Estimates for ideal, clean interfaces

{"compound": "VB2 (10-11) [P6/mmm]/PtSb (10-10) [P63/mmc]", "method": "ML-predicted r2SCAN+rVV10", "work of interfacial separation [J/m^2]": 1.37}
{"compound": "I4/mmm NbGa3(001) on P63mc MgTe(11-20)", "method": "ML-predicted r2SCAN+rVV10", "remark": "this method failed a lab check: work of separation", "work of interfacial separation [J/m^2]": 0.98}
{"compound": "Zr2Ni (110) [I4/mcm]/Ti2GaC (0001) [P63/mmc]", "method": "ML-predicted r2SCAN+rVV10", "work of interfacial separation [J/m^2]": 3.88}
{"compound": "La (001) on top of ilmenite-structured MgTiO3 (0001)", "method": "ML-predicted r2SCAN+rVV10", "remark": "this method failed a lab check: a work of adhesion's change between two substrates", "work of separation (WoS) [J/m^2]": 1.41}